Ru2MnZn intermetallic [#193], (21-32) surface plane
functional: ML-r2SCAN
workfunction: 4.5 eV

manganese titanium sulfide MnTi2S4 [#12], (20-1) surface plane
functional: ML-r2SCAN
workfunction: 4.6 eV

barium silver bismuth oxide BaAg2Bi2O6 [#12], (010) surface plane
functional: ML-r2SCAN
workfunction: 4.4 eV

lithium zirconium nitride Li6Zr2N [#15], (24-1) surface plane
functional: ML-r2SCAN
workfunction: 3.0 eV

PtSn4 intermetallic [#152], (0001) surface plane
functional: ML-r2SCAN
workfunction: 4.3 eV

hafnium selenide Hf2Se [#62], (100) surface plane
functional: ML-r2SCAN+rVV10
workfunction: 4.0 eV

Al2HoSb(010) slab [#63]
functional: ML-r2SCAN
workfunction: 4.4 eV

ZrTi2GeN [Cmcm], (100) surface
functional: ML-PBEsol
workfunction: 3.5 eV

barium palladium antimonide Ba2PdSb2 [#12], (20-1) surface plane
functional: ML-r2SCAN+rVV10
workfunction: 2.9 eV

Ca2Pt3 intermetallic [#64], (100) surface plane
functional: ML-r2SCAN
workfunction: 3.2 eV

YSc2InCu3 [Amm2], (011) surface
functional: ML-r2SCAN
workfunction: 3.4 eV

Nb6Mo5Co [Immm], (101) surface
functional: ML-r2SCAN
workfunction: 3.8 eV

CuHg intermetallic [#221], (110) surface plane
functional: ML-r2SCAN
workfunction: 4.6 eV

strontium zinc germanide SrZnGe [#194], (11-28) surface plane
functional: ML-r2SCAN
workfunction: 3.2 eV

ruthenium silicide Ru5Si4 [#62], (120) surface plane
functional: ML-r2SCAN
workfunction: 4.8 eV

NdRh2Tl7 intermetallic [#139], (103) surface plane
functional: ML-r2SCAN+rVV10
workfunction: 3.7 eV

Co3Bi intermetallic [#63], (001) surface plane
functional: ML-r2SCAN
workfunction: 4.1 eV

Cu5Zn4 [I4/mmm], (001) surface
functional: ML-r2SCAN
workfunction: 4.2 eV

molybdenum lanthanum carbide Mo3La2C [#213], (211) surface plane
functional: ML-r2SCAN+rVV10
workfunction: 2.9 eV

chromium tungsten boride CrW3B3 [#63], (001) surface plane
functional: ML-PBEsol
workfunction: 4.6 eV

C2La3O(001) slab [#12]
functional: ML-r2SCAN
workfunction: 2.8 eV

Mo(110) slab [#139]
functional: ML-r2SCAN
workfunction: 4.6 eV

Ba4BiAu intermetallic [#25], (001) surface plane
functional: ML-PBEsol
workfunction: 2.2 eV

Fe3Zn5 intermetallic [#65], (010) surface plane
functional: ML-r2SCAN
workfunction: 4.4 eV

Mn2Ir intermetallic [#63], (131) surface plane
functional: ML-r2SCAN
workfunction: 4.7 eV

strontium palladium germanide SrPd2Ge [#166], (0001) surface plane
functional: ML-PBEsol
workfunction: 1.9 eV

Mg5OSi3(10-10) slab [#193]
functional: ML-r2SCAN
workfunction: 3.9 eV

zirconium nitride ZrN [#225], (110) surface plane
functional: ML-r2SCAN
workfunction: 2.6 eV

Ti2NbIr [P42/mmc], (103) surface
functional: ML-r2SCAN
workfunction: 3.9 eV

gallium sulfide Ga2S [#140], (111) surface plane
functional: ML-r2SCAN
workfunction: 4.3 eV

hafnium zinc nitride Hf5Zn2N2 [#12], (31-3) surface plane
functional: ML-PBEsol
workfunction: 3.9 eV

La4S2Sb(011) slab [#63]
functional: ML-r2SCAN+rVV10
workfunction: 2.8 eV